Surrogate-model predictions

{"formula": "cubic ScPt(110)/orthorhombic La₂TiO₅(100) stack", "xc": "ML-predicted r²SCAN+rVV10", "remark": "this method failed a lab check: work of separation", "interfacial work of separation [J m-2]": 1.8}
{"formula": "monoclinic Y₂Si₂O₇(010)/hexagonal CaP(101̄0) stack", "xc": "ML-predicted r²SCAN+rVV10", "interfacial work of separation [J m-2]": 1.24}
{"formula": "P63/mmc TaS2(0001) on Fm-3m PbS(100)", "xc": "ML-predicted r²SCAN+rVV10", "remark": "this method failed a lab check: work of separation", "interfacial work of separation [J m-2]": 0.57}
{"formula": "Pnma PdSi(101) on C2/m As2Te3(100)", "xc": "ML-predicted r²SCAN+rVV10", "remark": "this method failed a lab check: work of separation", "interfacial work of separation [J m-2]": 0.65}
{"formula": "perovskite Ti₃AlN(100)/fcc Au(100) stack", "xc": "ML-predicted r²SCAN+rVV10", "interfacial work of separation [J m-2]": 3.81}
{"formula": "A15 Nb₃Au(110)/orthorhombic V₃B₄(001) stack", "xc": "ML-predicted r²SCAN+rVV10", "interfacial work of separation [J m-2]": 5.16}
{"formula": "cubic Cs₂PtCl₆(100)/cubic CaTe(100) stack", "xc": "ML-predicted r²SCAN+rVV10", "interfacial work of separation [J m-2]": 0.16}
{"formula": "hexagonal Hf₂S(0001)/hexagonal Si₃N₄(101̄0) stack", "xc": "ML-predicted r²SCAN+rVV10", "remark": "this method failed a lab check: work of separation", "interfacial work of separation [J m-2]": 3.45}